Approximate values from a learned model for materials that may not exist

ML-r2SCAN gives TaSeS (P$\bar{4}$) a volume of 21.7 Å^3/atom.